Surrogate-model predictions for possibly hypothetical materials

ML-r²SCAN shifted to the HSE06 gap predicts that ScRbHBAs2O9 (No. 1) has an estimated absorption onset energy minus bandgap of 0.403 eV.

ML-DFT (r2SCAN) gives Co2FeZr2SiN2 (No. 194) an estimated band-gap energy (incl. SOC) of 0.00 eV.

ML-DFT (r2SCAN) gives Al4LuLiC4 (No. 2) a crystal density of 4.80 g/cm3.

ML-DFT (r2SCAN) gives Rh4LaP3 (No. 123) a Debye-averaged speed of sound of 3.01 km/s.

ML-DFT (r2SCAN) gives SrHf3Sb2P2 (No. 156) a reflectivity (650 nm) of 42.4 %.

ML-DFT (r2SCAN) predicts that FeBa5 (No. 65) has a cohesive energy per atom of 2.29 eV/atom.

ML-DFT (r2SCAN) predicts that Zr2Ni2Ag (P4/mbm) has a magnetic moment per atom of 0.000 Bohr magnetons per atom.

ML-r²SCAN+rVV10 predicts that C20H20Br4I2N4 (No. 2) has an estimated volume deformation potential of the minimum direct band gap of 0.60 eV.

ML-r²SCAN with HSE06 band edges gives antisite Sn on the Si sublattice in SnCaSi2O7 (No. 5) (in the growth environment that most promotes this defect) (remark: further charges may be stable) a formation energy in the -1 charge state with the Fermi level at the valence band maximum of 6.78 eV.

ML-DFT (r2SCAN) predicts that EuLa4SrSe4S4 (No. 29) has a widest phononic band gap of 10 cm-1.

ML-DFT (r2SCAN) predicts that perovskite WLaN3 has a largest thin-film piezoelectric coefficient e_31,f of 8.4 C/m².

ML-r²SCAN+rVV10 predicts that SiC(110) [F-43m] covered by orthorhombic CaSnO3(010) has an interface dipole potential of -1.35 eV.